A fitted model's guesses for real and hypothetical materials.

With ML-r2SCAN+rVV10, we obtain for the (001) surface plane of As7 B1 Cd3 [P2/c, monoclinic] an ionisation energy of 4.67 eV. With ML-r²SCAN, we obtain for the (100) surface plane of As2 Ba1 S4 [Pnma, orthorhombic] an ionisation energy of 4.95 eV. Calculations on the (110) surface plane of Al2 Si1 Te1 [I-42d, tetragonal] with ML-r²SCAN yield an ionisation energy of 5.12 eV. Calculations on the (110) surface plane of Be1 N3 Si2 [Cmc21, orthorhombic] with ML-r2SCAN+rVV10 yield an ionisation energy of 5.81 eV.